Machine-learning estimates, not calculations

Q: What does estimated HSE06 give for the Fe_i-N_i complex in wurtzite BeO (remark: shallow levels aren't counted)?
A: The transition level above valence band (+3/+2) is 0.59 eV.

Q: What does surrogate r2SCAN give for interstitial chromium diffusion in ZnO [P63mc] (wurtzite, charge 0)?
A: The activation energy for migration is 1.06 eV.

Q: What does surrogate HSE06 give for Fe on Si's site next to Si on N's site in β-Si3N4?
A: The binding energy of the +3 complex is 4.08 eV.

Q: What does surrogate HSE06 give for C on O's site next to Na on Si's site in zircon-type HfSiO4?
A: The binding energy (positive if they attract) (Fermi level at the valence band's top) is 3.74 eV.

Q: What does surrogate HSE06 give for the nearest-neighbour configuration of the P monovacancy and substitutional Sn on the Ga site in zinc-blende GaP [F-43m]?
A: The binding energy in the neutral charge state is 2.38 eV.

Task: estimate the ML-estimated HSE06 result for Zr substituting for Y and one Nb atom in place of a host Y atom on neighbouring sites in cubic Y2O3 [Ia-3].
Answer: reaction energy gain for Nb_Y(0) + Zr_Y(-1) → Nb_Y–Zr_Y(-1) 0.33 eV

Task: estimate the surrogate HSE06 result for the first-neighbour pair formed by substitutional C on the Ga site and one S atom in place of a host O atom in β-Ga2O3.
Answer: binding energy in the neutral charge state 1.08 eV

Task: estimate the ML-HSE06 result for the Sn_C-Te_C pair in diamond (remark: shallow levels aren't counted).
Answer: location of ε(+2/+1) above the valence band edge 2.53 eV

Task: estimate the ML-estimated HSE06 result for the nearest-neighbour pair of a single Fe atom replacing Cd and a single Te vacancy in zinc-blende CdTe (remark: shallow levels aren't counted).
Answer: energy of the +2/0 transition above the valence band top 1.08 eV

Task: estimate the ML-estimated r2SCAN result for the Mo_Zn–V_Zn complex, q = +2 in ZnTe (zinc-blende).
Answer: diffusion barrier 1.71 eV

Q: What does surrogate HSE06 give for an I atom occupying a C site paired with a C vacancy in 3C-SiC?
A: The fixed-charge binding energy (q = +5) is -1.23 eV.

Task: estimate the estimated HSE06 result for substitutional Hf on the In sublattice next to Mo in place of one In atom in zinc-blende InP.
Answer: binding energy (positive if they attract) (between neutral defects) 0.4 eV

Q: What does ML-predicted HSE06 give for an interstitial C atom paired with the Cu interstitial at nearest-neighbour distance in hexagonal La2O3 (remark: shallow levels aren't counted)?
A: The +3/+1 level relative to the VBM is 2.82 eV.

Task: estimate the surrogate HSE06 result for Ti interstitial carrying total charge +4 in Cu2O [Pn-3m] (cuprite).
Answer: migration barrier 0.9 eV

Q: What does surrogate HSE06 give for a nearest-neighbor pair of interstitial nickel and lutetium in place of one scandium atom in bixbyite Sc2O3?
A: The binding energy (positive if they attract) (Lu_Sc(0) + Ni_i(-2) → Lu_Sc–Ni_i(-2)) is 0.24 eV.

Task: estimate the ML-predicted HSE06 result for a complex of an Au_Ge substitution and Bi in place of one Ge atom in germanium.
Answer: fixed-charge binding energy (q = 0) 0.57 eV

Task: estimate the surrogate HSE06 result for an Al atom occupying a Ge site paired with Be replacing a Ge atom in argutite (GeO2).
Answer: binding energy in the neutral charge state 0.86 eV

Q: What does ML-predicted HSE06 give for Y substituting for Si and the N_i defect side by side in α-quartz SiO2 [P3221]?
A: The neutral complex dissociation energy is 2.89 eV.

Q: What does surrogate HSE06 give for one Ba atom in place of a host Hf atom and the Ta-on-Hf substitution side by side in HfO2 [Pca21]?
A: The binding energy (positive if they attract) (between neutral defects) is 3.61 eV.

Task: estimate the ML-HSE06 result for a single Zn atom replacing Ga directly beside substitutional As on the Ga site in zinc-blende GaSb [F-43m] (remark: shallow levels aren't counted).
Answer: transition level above valence band (0/-1) 0.61 eV

Q: What does ML-predicted HSE06 give for substitutional tungsten on the strontium sublattice next to yttrium in place of one strontium atom in antiferrodistortive SrTiO3 (remark: shallow levels aren't counted)?
A: The (+1/0) level measured from the valence band maximum is 3.35 eV.

Q: What does estimated HSE06 give for a nearest-neighbor pair of sodium replacing a zirconium atom and a carbon atom occupying an oxygen site in Hf0.5Zr0.5O2 in hafnia's polar orthorhombic form, with Hf and Zr in alternate (001) planes (remark: shallow levels aren't counted)?
A: The transition level below conduction band (-1/-3) is 1.82 eV.

Q: What does ML-predicted HSE06 give for the Ga_O-Hf_Al pair in rhombohedral perovskite LaAlO3 (remark: shallow levels aren't counted)?
A: The (+6/+4) level measured from the valence band maximum is 1.76 eV.

Q: What does surrogate HSE06 give for lithium in place of one zirconium atom beside gallium substituting for zirconium in monoclinic ZrO2?
A: The stabilization energy of the pair in Ga_Zr(-1) + Li_Zr(-1) → Ga_Zr–Li_Zr(-2) is 0.67 eV.

Q: What does surrogate HSE06 give for a rhenium atom occupying an aluminum site beside substitutional carbon on the oxygen sublattice in θ-Al2O3 [C2/m] (remark: shallow levels aren't counted)?
A: The +2/+1 charge-state transition energy above the VBM is 1.76 eV.

Task: estimate the ML-predicted HSE06 result for a complex of a F_i interstitial and a Ni atom at an interstitial site in zinc-blende SiGe (an ordered alloy).
Answer: energy lowering upon pairing, F_i(-1) + Ni_i(0) → F_i–Ni_i(-1) 0.26 eV

Task: estimate the estimated HSE06 result for Be at an interstitial site in the first coordination shell of the Mo-on-B substitution in BN [F-43m] (remark: shallow levels aren't counted).
Answer: +3/+2 thermodynamic level below the CBM 3.72 eV

Task: estimate the ML-predicted HSE06 result for Li on Ga's site next to a vacancy of Ga in wurtzite GaN (remark: shallow levels aren't counted).
Answer: 0/-1 level relative to the VBM 1.27 eV

Q: What does estimated HSE06 give for a complex of one F atom in place of a host O atom and Cd at a site normally held by Mg at nearest-neighbour separation in rock-salt MgO?
A: The binding energy in the neutral charge state is 1.05 eV.

Q: What does surrogate r2SCAN give for Si_i with charge +4 in ZnS (zinc-blende)?
A: The activation energy for migration is 2.07 eV.

Task: estimate the surrogate HSE06 result for a single H interstitial adjacent to an interstitial Ni atom in Si-I (remark: shallow levels aren't counted).
Answer: +1/-1 ionization level above the VBM 0.63 eV

Task: estimate the estimated r2SCAN result for K_Si bound to a nearest-neighbour Si vacancy in NiSi [Pnma] (orthorhombic).
Answer: migration barrier 1.89 eV